Machine-learning estimates, not calculations

ML-r2SCAN+rVV10 gives Pm-3n V3Sn(100) on P63/mmc Mg(10-11) a work of separation per unit area of 2.06 J m-2.
ML-r2SCAN+rVV10 predicts that orthorhombic ZnSb(001) covered by hexagonal VB$_{2}$(10-12) (remark: this method failed a lab check: work of separation) has a work of separation per unit area of 2.14 J m-2.
ML-r2SCAN+rVV10 predicts that P6/mmm NbAu2(10-10) on Pm-3m YMg(111) has a work of separation per unit area of 3.89 J m-2.
ML-r2SCAN+rVV10 predicts that Pm-3m Sc3InN(110) on I4/mcm CuAl2(110) has a work of separation per unit area of 2.57 J m-2.
ML-r2SCAN+rVV10 gives cubic CaS(100) covered by orthorhombic YSi(111) (remark: this method failed a lab check: work of separation) a work of separation per unit area of 0.61 J m-2.
ML-r2SCAN+rVV10 predicts that cubic PbS(100) covered by tetragonal AlInP$_{2}$(001) [zincblende (100)] has a work of separation per unit area of 0.61 J m-2.
ML-r2SCAN+rVV10 gives cubic LaP(100) covered by orthorhombic Sr$_{3}$As$_{4}$(110) a work of separation per unit area of 0.9 J m-2.
ML-r2SCAN+rVV10 gives cubic Ti$_{3}$AlN(110) covered by hexagonal Zr$_{5}$Al$_{3}$C(10-10) a work of separation per unit area of 3.58 J m-2.
ML-r2SCAN+rVV10 predicts that hexagonal GaS(0001) covered by trigonal BaMg$_{2}$Bi$_{2}$(10-11) has a work of separation per unit area of 0.33 J m-2.
ML-r2SCAN+rVV10 predicts that cubic Rh(100) covered by cubic LaCd(111) has a work of separation per unit area of 3.77 J m-2.
ML-r2SCAN+rVV10 gives tetragonal Nb$_{3}$Si(100) covered by hexagonal WC(10-10) a work of separation per unit area of 4.27 J m-2.
ML-r2SCAN+rVV10 predicts that cubic Ag(111) covered by orthorhombic Ti$_{9}$Se$_{2}$(010) has a work of separation per unit area of 1.84 J m-2.
ML-r2SCAN+rVV10 gives Pm-3m HoHg(100) on C2/m TaSb2(10-1) a work of separation per unit area of 2.45 J m-2.
ML-r2SCAN+rVV10 gives cubic Rb$_{2}$TeCl$_{6}$(111) covered by cubic Co(111) (remark: this method failed a lab check: work of separation) a work of separation per unit area of 0.76 J m-2.
ML-r2SCAN+rVV10 predicts that GaSe(0001) [P-6m2] covered by cubic CoSi$_{2}$(111) (remark: this method failed a lab check: work of separation) has a work of separation per unit area of 0.41 J m-2.
ML-r2SCAN+rVV10 gives cubic CoCr$_{2}$O$_{4}$(100) covered by cubic YPt$_{3}$(110) (remark: this method failed a lab check: work of separation) a work of separation per unit area of 3.11 J m-2.